Surrogate-model predictions for known or invented materials (not simulated directly)

Pd12Ni2CuV3 [C2/m, no. 12] was studied in ML-DFT (r2SCAN), where its predicted band gap equals 0.00 eV.